Predictions of a model fitted to DFT (not calculations)

At the ML-r2SCAN level, tetragonal AgFe₈ (#139) shows a reflectance at the dip of 48.6 %.
At the ML-r2SCAN level, monoclinic Be₂TaNbN₄ (#10) shows a reflectance at the dip of 18.3 %.
According to ML-r2SCAN, orthorhombic Zr₆MoCo₅ (#65) has a reflectance at the dip of 49.4 %.
According to ML-r2SCAN, orthorhombic Sc₆Rh₅Zn (#71) has a reflectance at the dip of 29.9 %.
At the ML-r2SCAN+rVV10 level, orthorhombic Pr₂Cd₃Sb₄ (#63) shows a reflectance at the dip of 50.1 %.
At the ML-r2SCAN level, orthorhombic Rh₅V₂Si (#55) shows a reflectance at the dip of 59.0 %.
At the ML-r2SCAN level, cubic Hf₄Sb₃ (#220) shows a reflectance at the dip of 37.8 %.
At the ML-r2SCAN level, orthorhombic YBaIrAu (#38) shows a reflectance at the dip of 45.4 %.
At the ML-r2SCAN level, tetragonal HfVY₂ (#123) shows a reflectance at the dip of 44.6 %.
At the ML-r2SCAN level, trigonal Hf₅Zn₆Ag₂₀Ge₅Au₄ (#156) shows a reflectance at the dip of 53.6 %.
At the ML-r2SCAN level, VYMnGa (F-43m) shows a reflectance at the dip of 41.9 %.
According to ML-r2SCAN, monoclinic PdInZn (#12) has a reflectance at the dip of 55.2 %.